* Hf2TiNi4Sb4 [I-42m]: ML-HSE06 estimated band-gap energy 0.82 eV
* CoNp7(V2O7)8 [P-1, No. 2]: ML-r2SCAN+U formation energy from the elements -2.69 eV atom⁻¹
* Lu2O2(O2) [C2/m, No. 12], F_i defect: an ML model of the study of a defect (r2SCAN, against HSE06's band edges, with one trapped carrier's self-interaction removed) (remark: further charges may be stable) defect formation energy at mid-gap under the most favorable growth conditions -0.04 eV
* ZrNb2Au4 [Pmm2, No. 25]: ML-r²SCAN estimated band-gap energy 0.00 eV
* Ge7Si25 [P1, No. 1], Co_Ge defect, growth conditions giving the lowest defect formation energy: ML-r2SCAN with HSE06 band edges (remark: further charges may be stable) formation energy (E_F = E_g/2) 2.78 eV
* bilayer InCl3: ML-r2SCAN+rVV10 (remark: this method failed a lab check) interlayer separation energy 0.170 J m-2
* YScAg2Ge2 [P3m1, No. 156]: ML-HSE06 estimated band-gap energy 0.00 eV
* SrIrSb2 [Cmcm, No. 63]: ML-r2SCAN+rVV10 formation energy from the elements -0.72 eV atom⁻¹
* Y4GaAl [C2/c, No. 15]: ML-GGA-PBEsol estimated band-gap energy 0.00 eV
* ScNi9Zn2 [P4/mmm, No. 123]: ML-r²SCAN estimated band-gap energy 0.00 eV
* SrMg2Te3 (111) surface [Pnma, No. 62]: ML-r2SCAN+rVV10 ionization potential 4.98 eV
* LaScN2 [P6_3/mmc, No. 194], v_La× defect, La-rich conditions: ML-r²SCAN formation energy 5.91 eV
* Ag8Sn3Br16Cl2 [P-1, No. 2]: ML-r2SCAN+rVV10 hole eff. mass 3.09 m_0
* NaBa3Be3(BO3)3F4 [R3m, No. 160]: ML-r²SCAN ε(0) 8.8
* interface of InxGa1−xAs (x = 0.5) with InxAl1−xP (x = 0.75) on InP(110): ML-HSE06+SOC (remark: this method failed a lab check) conduction band offset E_c(second layer) − E_c(first layer) 0.51 eV
* FeBa/amorphous HfO2 interface: ML-r²SCAN (remark: a learned potential made the glass) unrelaxed W_sep 2.17 J m-2